These calculated values have been blurred a little, so none is exact

Sc on Hf's site next to Ta on Hf's site in HfO2 (space group Pca21) was studied in approximate DFT-HSE06, where its binding energy (positive if they attract) (Sc_Hf(-1) + Ta_Hf(-1) → Sc_Hf–Ta_Hf(-2)) equals -0.35 eV.
Within approximate DFT-r2SCAN, Sb migration by the interstitial mechanism in BN (space group F-43m) (zinc-blende, charge -1) is found to have a migration barrier (in all three dimensions) of 4.65 eV.
Within approximate DFT-HSE06, the Zn–Te complex (Zn<sub>Ga</sub>–Te<sub>As</sub>) in GaAs is found to have a binding energy (positive if they attract) (Te_As(+1) + Zn_Ga(-1) → Te_As–Zn_Ga(0)) of 0.13 eV.
Within approximate DFT-HSE06, O on C's site next to interstitial F in 4H-SiC (space group P63mc) (remark: at or just beyond a band edge in HSE06) is found to have a transition level above valence band (0/-1) of 3.07 eV.
Within approximate DFT-HSE06, the vacancy–Al complex (V<sub>Mg</sub>–Al<sub>Mg</sub>) in MgO is found to have a binding energy (positive if they attract) (Al_Mg(+1) + v_Mg(0) → Al_Mg–v_Mg(+1)) of 0.5 eV.
Within approximate DFT-HSE06, the Mg–Al complex (Mg<sub>Si</sub>–Al<sub>Si</sub>) in beta-Si<sub>3</sub>N<sub>4</sub> (space group P6<sub>3</sub>/m, #176) (remark: the host may rearrange around Al_Si–Mg_Si(+1)) is found to have a binding energy (positive if they attract) (Al_Si(0) + Mg_Si(0) + h⁺ → Al_Si–Mg_Si(+1)) of 0.86 eV.
The Ti–Si complex (Ti<sub>Zr</sub>–Si<sub>Zr</sub>) in baddeleyite (ZrO<sub>2</sub>) was studied in approximate DFT-HSE06 (remark: some electrons of Si_Zr–Ti_Zr(-2) may be the host's own), where its binding energy (positive if they attract) (Si_Zr(-1) + Ti_Zr(-1) → Si_Zr–Ti_Zr(-2)) equals 0.44 eV.
Within approximate DFT-HSE06, the Ta–Sc complex (Ta<sub>Hf</sub>–Sc<sub>Hf</sub>) in HfZrO<sub>4</sub> (space group Pc, #7) (an ordered alloy) is found to have a binding energy (positive if they attract) (Sc_Hf(-1) + Ta_Hf(0) → Sc_Hf–Ta_Hf(-1)) of -0.33 eV.
Within approximate DFT-HSE06, the vacancy–Te complex (V<sub>Ga</sub>–Te<sub>Sb</sub>) in GaSb is found to have a binding energy (positive if they attract) (Te_Sb(+1) + v_Ga(-1) → Te_Sb–v_Ga(0)) of 0.27 eV.
Ag<sub>i</sub> migration in Ge (1+ charge state) was studied in approximate DFT-HSE06, where its migration barrier (in all three dimensions) equals 0.01 eV.
Within approximate DFT-HSE06, the Ca–Ca complex (Ca<sub>La</sub>–Ca<sub>La</sub>) in rhombohedral LaAlO<sub>3</sub> (space group R-3c, #167) is found to have a binding energy (positive if they attract) (Ca_La(0) + Ca_La(0) → Ca_La–Ca_La(0)) of 0.56 eV.
The Cl–C complex (Cl<sub>O</sub>–C<sub>O</sub>) in β-Ga<sub>2</sub>O<sub>3</sub> was studied in approximate DFT-HSE06, where its binding energy (positive if they attract) (C_O(0) + Cl_O(+1) → C_O–Cl_O(+1)) equals 0.39 eV.
N on O's site next to Sn on Si's site in alpha-quartz SiO2 (space group P3221) was studied in approximate DFT-HSE06, where its transition level above valence band (+1/0) equals 1.1 eV.
Within approximate DFT-HSE06, Al on Ga's site next to Fe on Ga's site in wurtzite GaN (space group P63mc) is found to have a binding energy (positive if they attract) (between neutral defects) of 0.16 eV.
Within approximate DFT-r2SCAN, Ge migration by the interstitial mechanism in InGaAs2 (space group P-4m2) (ordered zinc-blende, charge +2) is found to have a migration barrier (within the (0 0 1) plane) of 1.36 eV.
The Zr–Zn complex (Zr<sub>Al</sub>–Zn<sub>Al</sub>) in corundum (Al<sub>2</sub>O<sub>3</sub>) was studied in approximate DFT-HSE06, where its binding energy (positive if they attract) (Zn_Al(-1) + Zr_Al(+1) → Zn_Al–Zr_Al(0)) equals 0.56 eV.